Estimates for ideal, clean interfaces

- HfW$_2$(111) [Fd$\bar{3}$m]/Mo$_2$C(010) [Pbcn]: ML-estimated r²SCAN+rVV10 separation work 5.54 J m⁻²
- ZrRh$_3$(110) [Pm$\bar{3}$m]/Si$_3$Ge(112) [P$\bar{4}$m2] [diamond structure (110)]: ML-estimated r²SCAN+rVV10 (remark: this method failed a lab check: work of separation) separation work 4.63 J m⁻²